Surrogate-model predictions

- monoclinic HfO2 (P21/c), Ba on Hf's site next to interstitial Cr: estimated HSE06 (remark: shallow levels aren't counted) (2−/3−) level's depth below the conduction band minimum 0.34 eV
- IGZO (InGaZnO4) (P2/m), Te_O–Lu_In pair, compositionally ordered alloy: estimated HSE06 (remark: shallow levels aren't counted) (2+/0) level relative to the valence band maximum 1.26 eV
- theta-Al2O3 (C2/m), Mo on Al's site next to Sr on Al's site: ML-estimated HSE06 (remark: shallow levels aren't counted) (3+/2+) level relative to the valence band maximum 0.08 eV
- zircon-type hafnium orthosilicate (I4_1/amd), C interstitial migration, q = 0: ML-predicted HSE06 migration barrier 1.89 eV
- alpha-quartz SiO2 (P3221), interstitial Be next to interstitial Cr: estimated HSE06 E_b (energy released on pairing) for Be_i^•• + Cr_i^• → (Be_i-Cr_i)^••• -1.5 eV
- hexagonal lanthanum(III) oxide (P-3m1), Li_i–Mg_La pair: ML-predicted HSE06 (remark: shallow levels aren't counted) (−/2−) level relative to the valence band maximum 5.28 eV
- β-Ga2O3 (C2/m), Hf on Ga's site next to Mo on Ga's site: ML-estimated HSE06 (remark: shallow levels aren't counted) (3+/2+) level relative to the valence band maximum 1.69 eV
- wurtzite aluminum nitride (P6_3mc), Si_Al–I_N pair: estimated HSE06 (remark: shallow levels aren't counted) (+/−) level relative to the valence band maximum 5.16 eV
- zinc-blende gallium(III) arsenide (F-43m), Na_i–Cl_i pair: ML-predicted HSE06 E_b (energy released on pairing) for Cl_i^• + Na_i^• → (Cl_i-Na_i)^•• 0 eV
- ordered Hf0.5Zr0.5O2 (Pc), Sc_Hf–Ga_Hf pair, compositionally ordered alloy: surrogate HSE06 (remark: shallow levels aren't counted) (+/0) level's depth below the conduction band minimum 4.97 eV
- zinc-blende Si0.5Ge0.5 (F-43m), Be_i–Pd_Ge pair, compositionally ordered alloy: estimated HSE06 E_b (energy released on pairing) for neutral pair from neutral constituents 1.16 eV
- zincite (zinc(II) oxide), N_i–K_i pair: ML-predicted HSE06 E_b (energy released on pairing) for E_F at the VBM -0.61 eV
- 4H-silicon carbide (P6_3mc), Ti_C–O_Si pair: surrogate HSE06 E_b (energy released on pairing) for E_F at the CBM 3.19 eV
- m-zirconium oxide, Ni_i–Cl_O pair: estimated HSE06 (remark: shallow levels aren't counted) (3+/2+) level relative to the valence band maximum 2.09 eV
- beta-Si3N4 (P63/m), Hf on Si's site next to Zr on Si's site: ML-HSE06 E_b (energy released on pairing) for Hf_Si^× + Zr_Si^× + h⁺ → (Hf_Si-Zr_Si)^• 0.06 eV
- sphalerite (zinc(II) sulfide), V_Zn–Sr_Zn pair: ML-predicted HSE06 E_b (energy released on pairing) for Sr_Zn^× + V_Zn^× → (Sr_Zn-V_Zn)^× 0.73 eV
- molybdenite (molybdenum(IV) sulfide) (P6_3/mmc), N_S–In_Mo pair: ML-predicted HSE06 (remark: shallow levels aren't counted) (−/2−) level relative to the valence band maximum 0.6 eV
- wurtzite GaN (P63mc), S on N's site next to a vacancy of Ga: ML-HSE06 E_b (energy released on pairing) for S_N^• + V_Ga′′ → (S_N-V_Ga)′ 2.58 eV
- zinc-blende CdTe (F-43m), P on Te's site next to Sc on Cd's site: ML-estimated HSE06 E_b (energy released on pairing) for E_F at the CBM 0.5 eV
- diamond-cubic silicon (Fd-3m), diffusion of Si-site Ta via Si vacancies, q = +1: surrogate r2SCAN migration barrier 2.06 eV
- ordered zinc-blende In0.5Ga0.5As (P-4m2), Nb interstitial migration, q = +2: ML-r2SCAN migration barrier 1.19 eV
- B1 magnesia, Ga_Mg–C_O pair: ML-predicted HSE06 E_b (energy released on pairing) for C_O^•••• + Ga_Mg^• → (C_O-Ga_Mg)^••••• -1.01 eV
- rhombohedral LaAlO3 (R-3c), Sn on Al's site next to Sn on La's site: ML-predicted HSE06 E_b (energy released on pairing) for neutral pair from neutral constituents 1.67 eV
- zinc-blende aluminum arsenide (F-43m), Ge interstitial migration, q = -2: estimated r2SCAN migration barrier 1.03 eV